Output of a DFT surrogate for known or invented materials:

glassy Ge₃₆Te₄₈S₁₆ (at.%) by ML-r²SCAN+D3 (remark: a learned potential made the glass) => predicted Eg excluding tail states 1.05 eV
Hg0.4375Mg0.5625Te/Al0.125Ga0.875Sb on In0.25Al0.75Sb(001) by ML-HSE06 + SOC (remark: this method failed a lab check) => band offset VBM(Hg₀.₄₃₇₅Mg₀.₅₆₂₅Te) − VBM(Al₀.₁₂₅Ga₀.₈₇₅Sb) -0.76 eV
LaHf₇Si₂Ni₃GeAs (Pmn2₁, #31) by ML-r²SCAN => formation energy from the elements -0.78 eV per atom
lithium(110) (Im3̄m)/aluminum(111) (Fm3̄m) by ML-r²SCAN+rVV10 (remark: this method failed a lab check) => work of interfacial separation 1.55 J m-2
K₂ZnPd₂O₆ (C2/m, #12) by ML-r²SCAN => isotropic average of the lattice thermal conductivity tensor at 300 K without isotopic disorder (phonon Boltzmann equation, r2SCAN meta-GGA) 7.8 W/m·K
Ac₃YPu₃Cu₄BiS₁₂ (P1, #1), Cu hopping between interstitial positions, ion charge: 1, path: the easiest by ML-r²SCAN on a learned potential's paths => barrier height for migration 0.32 eV
F-43m InP(100) on Cmc21 Ag2GeS3(010) by ML-r²SCAN+rVV10 with HSE06 band edges => band offset VBM(InP) − VBM(Ag₂GeS₃) 0.11 eV
YAuOS (P222₁, #17) by ML-r²SCAN => predicted VBM–CBM gap 2.50 eV